Machine-learning estimates for materials that may not exist (not first-principles results):

formula  space group  method  result
TaRh4Ge5  Amm2  ML-DFT (r2SCAN)  ρ_0λ along the best axis 13.8 ×10⁻¹⁶ Ω m²
In4Fe4B  Imm2  ML-DFT (r2SCAN)  11 component of the elastic stiffness tensor in Voigt notation 147 GPa